Output of a DFT surrogate for known or invented materials (not first-principles results).

Formula  Functional  Remark  Separation work [J m⁻²]
bilayer CrNbS<sub>4</sub>  ML-r2SCAN+rVV10  this method failed a lab check  0.337
bilayer PCl<sub>3</sub>  ML-r2SCAN+rVV10  this method failed a lab check  0.152
bilayer Hf<sub>2</sub>PTe<sub>2</sub>  ML-r2SCAN+rVV10  this method failed a lab check  0.355
bilayer ScHO  ML-r2SCAN+rVV10  this method failed a lab check  0.446